According to ML-r²SCAN, AlRh$_{2}$ (#194) has a real part of the dielectric constant at a wavelength of 633 nm of -3.
According to ML-r²SCAN, NiPd$_{6}$Zn (#156) has a real part of the dielectric constant at a wavelength of 633 nm of -12.
At the ML-r²SCAN level, SiNSn3 (P321) shows a real part of the dielectric constant at a wavelength of 633 nm of 8.
According to ML-r²SCAN, GeInSr (#194) has a real part of the dielectric constant at a wavelength of 633 nm of 10.
At the ML-r²SCAN level, Al$_{3}$BaPd (#107) shows a real part of the dielectric constant at a wavelength of 633 nm of -11.
At the ML-r²SCAN level, In$_{9}$La$_{9}$MnPt$_{6}$Rh$_{2}$ (#25) shows a real part of the dielectric constant at a wavelength of 633 nm of 0.
At the ML-r²SCAN level, As$_{14}$Ba$_{9}$PdRh$_{15}$ (#143) shows a real part of the dielectric constant at a wavelength of 633 nm of 2.
According to ML-r²SCAN+U, AlCu$_{2}$O$_{9}$Sr$_{3}$ (#164) has a real part of the dielectric constant at a wavelength of 633 nm of 0.
According to ML-r²SCAN, AuCa$_{2}$GeSi$_{2}$ (#69) has a real part of the dielectric constant at a wavelength of 633 nm of 14.
At the ML-r²SCAN level, Pd$_{4}$RhY (#51) shows a real part of the dielectric constant at a wavelength of 633 nm of -6.
According to ML-r²SCAN, Al$_{2}$Fe$_{2}$Os (#139) has a real part of the dielectric constant at a wavelength of 633 nm of 4.
According to ML-r²SCAN, Cd$_{7}$Sb$_{2}$Sn$_{2}$Zn$_{21}$ (#115) has a real part of the dielectric constant at a wavelength of 633 nm of -29.
According to ML-r²SCAN, Pt$_{2}$SiSr (#47) has a real part of the dielectric constant at a wavelength of 633 nm of -2.
At the ML-r²SCAN level, Pt$_{2}$RhSrZn (#119) shows a real part of the dielectric constant at a wavelength of 633 nm of -1.
According to ML-r²SCAN, HoIn$_{14}$Ni$_{9}$Zn$_{3}$ (#164) has a real part of the dielectric constant at a wavelength of 633 nm of -3.
At the ML-r²SCAN level, HfIn$_{2}$Mg (#123) shows a real part of the dielectric constant at a wavelength of 633 nm of 7.
At the ML-r²SCAN level, CuMn$_{2}$Rh$_{3}$Zr$_{6}$ (#123) shows a real part of the dielectric constant at a wavelength of 633 nm of -4.
At the ML-r²SCAN level, CoFePd$_{2}$ (#2) shows a real part of the dielectric constant at a wavelength of 633 nm of -7.
According to ML-r²SCAN, CoRuSnTi (#216) has a real part of the dielectric constant at a wavelength of 633 nm of 20.
According to ML-r²SCAN, Ca2Rh2Bi (C2/c) has a real part of the dielectric constant at a wavelength of 633 nm of 0.
At the ML-r²SCAN level, Au$_{2}$HfPt (#59) shows a real part of the dielectric constant at a wavelength of 633 nm of 7.
At the ML-r²SCAN level, SrLa3Pd (Amm2) shows a real part of the dielectric constant at a wavelength of 633 nm of -9.
At the ML-r²SCAN level, InPd$_{4}$YZn$_{2}$ (#166) shows a real part of the dielectric constant at a wavelength of 633 nm of -6.
At the ML-r²SCAN level, Sr4MgZn2 (R-3m) shows a real part of the dielectric constant at a wavelength of 633 nm of -4.
According to ML-r²SCAN, B$_{4}$Cr$_{3}$W (#44) has a real part of the dielectric constant at a wavelength of 633 nm of 1.
At the ML-r²SCAN level, Ag$_{3}$GaMg$_{3}$Rh (#216) shows a real part of the dielectric constant at a wavelength of 633 nm of -10.
According to ML-r²SCAN, Ca2Mg3Ge5 (Ibam) has a real part of the dielectric constant at a wavelength of 633 nm of 5.
According to ML-r²SCAN, Dy$_{2}$Ga$_{4}$Ni$_{5}$ (#69) has a real part of the dielectric constant at a wavelength of 633 nm of -3.
According to ML-r²SCAN, PdAu2Sn3 (Pmc21) has a real part of the dielectric constant at a wavelength of 633 nm of -17.
According to ML-r²SCAN, Al$_{3}$Au$_{7}$In$_{5}$P$_{2}$Sr$_{5}$ (#215) has a real part of the dielectric constant at a wavelength of 633 nm of -3.
According to ML-r²SCAN, Au$_{3}$Cr$_{4}$Nb (#123) has a real part of the dielectric constant at a wavelength of 633 nm of 1.
At the ML-r²SCAN level, CuGaRu$_{2}$Y$_{4}$ (#166) shows a real part of the dielectric constant at a wavelength of 633 nm of 0.